# Surrogate-model predictions for possibly hypothetical materials (not first-principles results)

Calculations on glassy Al$_{33}$Ti$_{3.5}$Si$_{2.3}$O$_{61.2}$ with ML-r²SCAN (remark: a learned potential made the glass) yield a total dielectric constant (electronic + ionic) of 9.3.